Output of a DFT surrogate for known or invented materials.

According to ML-r²SCAN, CsMgPuS3(010) (space group Cm, #8) has a surface formation energy of 0.50 J/m^2.
At the ML-r²SCAN+U level, Cs3FeMnO5 (space group P-1, #2) shows a conduction-band effective mass of 15.5 m0.
At the ML-r²SCAN+rVV10 with HSE06 band edges level, C2/c LaNbO4(010) on I-42d CuGaSe2(110) shows a valence band lineup (LaNbO4 measured from CuGaSe2) of -3.24 eV.
At the ML-HSE06 with spin–orbit coupling level, the InAs1−xPx (x = 0.25)/In0.8125Al0.1875As0.9375Sb0.0625 heterojunction, pseudomorphic on GaAs(001) (remark: this method failed a lab check) shows a valence band lineup (InAs0.75P0.25 measured from In0.8125Al0.1875As0.9375Sb0.0625) of -0.09 eV.
According to ML-HSE, RbZnAs3O9 (space group R32) has an estimated E_gap of 4.59 eV.
At the ML-r²SCAN+rVV10 level, Os(0001) on Ti2N(111) (anti-rutile structure) (remark: this method failed a lab check) shows an interface separation energy of 4.27 J/m^2.
At the ML-r²SCAN level, H32Au2C35N8 (space group R-3c) shows an εs of 3.74.
At the ML-r²SCAN+rVV10 with HSE06 band edges level, O vacancy in N16H6O8Pb2 (space group C2/m) (remark: further charges may be stable) shows a (0/−) CTL above the VBM of 2.76 eV.
At the ML-r²SCAN level, Mg and Lu on each other's sites in MgLu2O4 (space group Pnma, #62) (charge: 0) shows a total energy change on exchanging the positions of two nearby atoms of 0.82 eV.
At the ML-r²SCAN with HSE06's shift level, Hf0.44Ta0.34Y0.22O2.06 glass (remark: a learned potential made the glass; this method failed a lab check) shows an estimated E_Tauc of 4.97 eV.
According to ML-HSE, O-site N in BeO (space group P6_3mc, #186) (remark: further charges may be stable) has a (0/−) CTL above the VBM of 2.61 eV.
At the ML-r²SCAN+rVV10 with HSE06 band edges level, monolayer BiOI supported on Rh(100) (remark: this method failed a lab check) shows a φBn of -0.39 eV.
According to ML-r²SCAN, BaScMn3N2 (space group P4/mmm, #123) has an estimated E_gap of 0.00 eV.
According to ML-r²SCAN+rVV10, cubic Na3Bi has a bulk modulus K of 20.4 GPa.
At the ML-r²SCAN+rVV10 level, Tl3As4O12 (space group P-1, #2) shows a shear modulus of 20.3 GPa.
At the ML-r²SCAN level, Pr3MnZn13Pt (space group Imm2) (remark: 4f levels left out) shows an estimated E_gap of 0.00 eV.
According to ML-r²SCAN, Mo3Ni deposited on a-Al2O3 (remark: a learned potential made the glass; this method failed a lab check) has an effective work function (EWF) of 4.09 eV.
According to ML-r²SCAN, RbNa2Al3Cd3P6O24 (space group P1, #1) (remark: without LO-TO splitting) has a maximum zone-center phonon frequency (no LO-TO splitting) of 1205 cm⁻¹.
According to ML-r²SCAN, B9Fe75Zr16 glass (remark: a learned potential made the glass) has a formation energy per atom of 0.04 eV per atom.
According to ML-RPBE, Pr2Mg2Si2Te(01-15) (space group R-3m, #166) has an Ead of N using RPBE of -0.22 eV.
At the ML-r²SCAN with HSE06 band edges level, a Cd monovacancy in La3CdBS7 (space group P6_3, #173) (optimal growth conditions for forming the defect) (remark: further charges may be stable) shows a formation energy with the Fermi level at midgap of 0.41 eV.
According to ML-r²SCAN, Y2Ir2Ge (space group Immm, #71) has an estimated E_gap of 0.00 eV.
At the ML-HSE level, Y2SeO4 (space group P-1) shows an ion-clamped dielectric constant of 3.91.
According to ML-r²SCAN+rVV10, Ge17La21S4Te58 glass (remark: a learned potential made the glass) has a formation energy per atom of -0.59 eV per atom.